Properties predicted by machine learning (not simulated directly).

TiAl2/ZnS(110) Schottky contact by ML-r2SCAN meta-GGA => interface energy E_int 0.67 J/m2
ErAs/GaN(10-10) Schottky contact by ML-r2SCAN meta-GGA => interface energy E_int 1.43 J/m2
MgGa2/Si(100) Schottky contact by ML-r2SCAN meta-GGA => interface energy E_int 0.80 J/m2
Ni2In/AlP(001) Schottky contact by ML-r2SCAN meta-GGA => interface energy E_int 0.34 J/m2